Estimates, from a fitted model

Table. ML-estimated band gap E_g [electron-volts].
Zr0.27Ti0.73Se2: 0.13
Cs2SnI5.34Br0.66: 1.26
HgBa0.1Cd1.9ZnSe4 (I-4): 1.25
Tl4PbS3 (P4/ncc): 0.83
Bi2Te0.56Se2.44: 0.28
Na3B6BrO10: 6.13
KBi3S3O14: 3.91
Ba3Ga2As4: 1.05